A fitted model's guesses for real and hypothetical materials (not simulated directly):

ML-r²SCAN with HSE06 band edges run on Zr3Cu4Si2/c-BN (110) contact (remark: this method failed a lab check) finished: electron barrier = 3.05 eV
ML-r²SCAN+rVV10 run on Sr2ScInS5 (space group Cmc2_1) finished: mean electron mass = 0.68 electron masses